None of the values below was calculated or measured; each is a machine-learned estimate of what the named method would yield. Some random noise has been added.

The estimated r2SCAN number for the segregation energy (dopant energy at the best interface site minus that inside the semiconductor) of a single F interstitial located at the Si(001)/alpha-FeSi2 boundary (remark: an idealized interface) is about -2.4 eV.
The estimated r2SCAN prediction for the bulk-to-interface transfer energy (dopant energy at the best interface site minus that in the semiconductor) of an interstitial Hf atom at the SiGe(110) face beneath a layer of ErAu (remark: an idealized interface) is -2.72 eV.
Evaluating the interfacial segregation energy (energy at the preferred interface site, taking the semiconductor interior as zero) for a single Sn atom replacing Si in the interfacial region of TiAl/Si(001) (remark: an idealized interface) with estimated r2SCAN gives about -0.3 eV.
Turning to amorphous Lu2O3 on Ge(001) with one C atom in an interstitial position at the interface (remark: an idealized interface; a learned potential made the glass), the estimated r2SCAN segregation energy per atom (most stable interface position minus a position inside the semiconductor) amounts to -1.2 eV.
Note that the estimated r2SCAN segregation energy (minimum dopant energy over interface sites minus its energy within the semiconductor) for a single Zn atom replacing Ge located at the Ge(001)/ZrGa2 boundary (remark: an idealized interface) is -1.7 eV.
The estimated r2SCAN prediction for the interface segregation energy (referenced to the dopant inside the semiconductor, negative if the best interface site attracts it) of the NbGe2/Si(111) heterointerface hosting a single Ni interstitial (remark: an idealized interface) is -1.4 eV.
When the TaGe2 (CrSi2 type)/Ge(110) heterointerface hosting the F interstitial (remark: an idealized interface) is treated with estimated r2SCAN, the interface segregation energy is about -0.5 eV.
The estimated r2SCAN prediction for the interfacial dopant segregation energy of a single Mg atom replacing Si at the boundary between Si(110) and a film of NbH2 (remark: an idealized interface) is -1.89 eV.
Our estimated r2SCAN estimate of the segregation energy (final minus initial energy as the dopant leaves the semiconductor interior for the best interface site) for the C interstitial at the interface of Si(001) with an overlayer of TaGe2 (remark: an idealized interface) is -2.3 eV.
What does estimated r2SCAN give for the bulk-to-interface transfer energy (dopant energy at the best interface site minus that in the semiconductor) of B substituting for Si at the interface of WGe2 on Si(001) (remark: an idealized interface)? -0.5 eV.
Estimated r2SCAN interfacial segregation energy for the Sb-on-Ge substitution at the interface that Ge(001) forms with Ti5Si3 (remark: an idealized interface): -1.25 eV.
Applied to the ZrGe2/Ge(111) heterointerface hosting an interstitial Au atom (remark: an idealized interface), estimated r2SCAN gives the minimum segregation energy (interface minus semiconductor interior, at the most favourable site) as about -2.3 eV.
Estimated r2SCAN interfacial dopant segregation energy for the Nb3Sn/Si(110) interface with C substituting for Si (remark: an idealized interface): about -1.18 eV.
The entry for N at a site normally held by Ge in the interfacial region of ZrSi2/Ge(111) (remark: an idealized interface) records the estimated r2SCAN segregation energy (dopant energy at the best interface site minus that inside the semiconductor) as -3.92 eV.
Based on estimated r2SCAN, the interfacial dopant segregation energy for the H interstitial placed at the Cd (hcp)-on-Si(111) interface (remark: an idealized interface) is estimated at -0.7 eV.
Using estimated r2SCAN, we find that the segregation energy (energy change on moving the dopant from inside the semiconductor to its most stable interface site) for the ZrCr2/Si(001) heterointerface hosting a substitutional N atom (remark: an idealized interface) is -3.52 eV.
